Values estimated by a neural network for known or invented materials (not calculations).

- K2Zn2(SO4)3 (space group #198): ML-r²SCAN mean electron mass 0.52 electron masses